Machine-learning estimates, not calculations

With ML-estimated r2SCAN+rVV10, we obtain for R3̄m LiPb(011̄2) on Fm3̄m gold(111) an interfacial work of separation of 1.63 J/m^2.
Calculations on Cmcm CaSO4(001) on C2/c Ta2O5(100) with ML-estimated r2SCAN+rVV10 yield an interfacial work of separation of 0.56 J/m^2.
With ML-estimated r2SCAN+rVV10, we obtain for C2/m Ni₃Sn₄(201̄) on Fm3̄m iridium(111) an interfacial work of separation of 3.55 J/m^2.
With ML-estimated r2SCAN+rVV10, we obtain for P63/mmc Tm(0001) on P63/mmc Cr2AlC(0001) an interfacial work of separation of 3.85 J/m^2.